ScO(OH) [Cmc2$_1$, orthorhombic] was studied in ML-r2SCAN+U+rVV10, where its upper limit of the phonon spectrum equals 3652 1/cm.
TiCoAl [P6$_3$/mmc, hexagonal] was studied in ML-r²SCAN, where its upper limit of the phonon spectrum equals 394 1/cm.
PaAlC$_2$ [P3m1, trigonal] was studied in ML-r²SCAN, where its upper limit of the phonon spectrum equals 763 1/cm.
RbNb$_3$O$_8$ [Ibam, orthorhombic] was studied in ML-r²SCAN, where its upper limit of the phonon spectrum equals 928 1/cm.
Ba$_3$Al$_2$Ge$_2$ [Immm, orthorhombic] was studied in ML-r²SCAN, where its upper limit of the phonon spectrum equals 349 1/cm.
W$_3$Mn$_3$C [Fd$\bar{3}$m, cubic] was studied in ML-r²SCAN, where its upper limit of the phonon spectrum equals 731 1/cm.
Within ML-r²SCAN, Cu$_2$MnGeSe$_2$S$_2$ [Fmm2, orthorhombic] is found to have an upper limit of the phonon spectrum of 353 1/cm.
Rb3NdAs2S8 [P3m1, no. 156] was studied in ML-r2SCAN+rVV10, where its upper limit of the phonon spectrum equals 473 1/cm.
Within ML-r2SCAN+U, CaSnSiO$_4$ [Pnma, orthorhombic] is found to have an upper limit of the phonon spectrum of 1028 1/cm.
Within ML-r²SCAN, Au$_3$Sb$_{11}$ [Cm, monoclinic] is found to have an upper limit of the phonon spectrum of 161 1/cm.
Within ML-r2SCAN+rVV10, Pa$_2$N$_3$Br [C2/m, monoclinic] is found to have an upper limit of the phonon spectrum of 770 1/cm.
Within ML-r2SCAN+U, Cd$_2$CoO$_4$ [P4$_1$22, tetragonal] is found to have an upper limit of the phonon spectrum of 645 1/cm.
Within ML-r²SCAN, Sr$_2$TaZn$_6$Ga$_2$O$_{13}$ [P2$_1$, monoclinic] is found to have an upper limit of the phonon spectrum of 764 1/cm.
Sr$_2$Be$_7$Hg$_7$Ge$_2$Se$_{19}$ [P$\bar{1}$, triclinic] was studied in ML-r2SCAN+rVV10, where its upper limit of the phonon spectrum equals 556 1/cm.
Within ML-r²SCAN, NaOH [Cmcm, orthorhombic] is found to have an upper limit of the phonon spectrum of 3768 1/cm.
Within ML-r²SCAN, Ba4Ta2Zn7O16 [Cm] is found to have an upper limit of the phonon spectrum of 776 1/cm.
Within ML-r²SCAN, YbScCI$_2$ [P3m1, trigonal] is found to have an upper limit of the phonon spectrum of 519 1/cm.
Sr2BiBr [R-3m] was studied in ML-r2SCAN+rVV10, where its upper limit of the phonon spectrum equals 167 1/cm.
Within ML-r2SCAN+U, Co$_3$TeO$_6$ [C2/c, monoclinic] is found to have an upper limit of the phonon spectrum of 734 1/cm.
SrAlSbO [P6$_3$mc, hexagonal] was studied in ML-r²SCAN, where its upper limit of the phonon spectrum equals 762 1/cm.
Within ML-r²SCAN, ScAsO$_4$ [Pc, monoclinic] is found to have an upper limit of the phonon spectrum of 950 1/cm.
cubic Sr$_2$MgWO$_6$ was studied in ML-r²SCAN, where its upper limit of the phonon spectrum equals 878 1/cm.
Within ML-r²SCAN, Na$_8$As$_2$Te [C2, monoclinic] is found to have an upper limit of the phonon spectrum of 231 1/cm.
Within ML-r²SCAN, Bi3PF6 [Pbcm] is found to have an upper limit of the phonon spectrum of 567 1/cm.
Cu$_2$CdGeSe$_2$S$_2$ [Fmm2, orthorhombic] was studied in ML-r²SCAN, where its upper limit of the phonon spectrum equals 358 1/cm.
Within ML-r²SCAN, La$_8$Sc$_{12}$P$_{15}$O$_5$ [Cmc2$_1$, orthorhombic] is found to have an upper limit of the phonon spectrum of 477 1/cm.
CdIn$_2$TiO$_6$ [P$\bar{3}$m1, trigonal] was studied in ML-r²SCAN, where its upper limit of the phonon spectrum equals 735 1/cm.
NaZr$_{24}$UTaO$_{51}$ [Pnma, orthorhombic] was studied in ML-r²SCAN, where its upper limit of the phonon spectrum equals 770 1/cm.
BaSr$_5$Te$_6$ [C2/m, monoclinic] was studied in ML-r2SCAN+rVV10, where its upper limit of the phonon spectrum equals 160 1/cm.
Nb10Si6S [P-31m] was studied in ML-r²SCAN, where its upper limit of the phonon spectrum equals 443 1/cm.
MgCrSe$_4$ [C2/m, monoclinic] was studied in ML-r²SCAN, where its upper limit of the phonon spectrum equals 298 1/cm.
Within ML-r2SCAN+rVV10, BaCdCa2Sb2O [C2/c] is found to have an upper limit of the phonon spectrum of 416 1/cm.